Estimates, from a fitted model

For each compound: ML-estimated static dielectric constant ε_s; ML-estimated enthalpy of formation [eV/at.]; ML-estimated incompressibility [gigapascals]; ML-estimated bandgap [eV]
K6Ti2S7 (P21/c): 7.9, -1.5, 20, 2.6
TiCdS$_3$: 42, -1.1, 71, 1.1
ZrSe$_2$O$_8$: 14, -1.6, 63, 4.6
GaCrO$_3$: 16, -2.3, 220, 3.1
Co$_{0.96}$F$_2$Ni$_{0.04}$: 5.6, -2.3, 110, 5.5
V$_{0.92}$Mo$_{0.08}$O$_2$: 30, -2.5, 160, 0.76
WV$_2$Ba$_2$O$_9$ (P-1, triclinic): 13, -2.8, 64, 1.7
Cs$_6$S$_4$Mo$_3$O$_{20}$ (C2/c, monoclinic): 7.3, -1.9, 20, 3.8
Ca10As0.48P5.52SeO24: 10, -3.2, 90, 4.9
Tb2HgSe4: 17, -1.6, 61, 1.3
DyBrO$_3$: 10, -1.8, 60, 4.5
Ti$_4$La$_2$S$_{11}$: 31, -1.8, 67, 0.8
GaTm₆LiS₁₁: 14, -2.1, 75, 2.7
CeGe₂O₆: 14, -2.5, 140, 3.2
Mo$_2$LaRbO$_8$ (Pbcn, orthorhombic): 10, -2.5, 51, 4.0
Sc$_2$CoTe$_4$: 22, -1.0, 49, 0.43